Formula	Symmetry	Functional	E_onset (direct absorption, α = 10/μm) [eV]
SrSnTe2	P4/mmm	ML-r²SCAN+rVV10 shifted to the HSE06 gap	1.23
BiCuB5O10	Ibam	ML-r²SCAN shifted to the HSE06 gap	5.74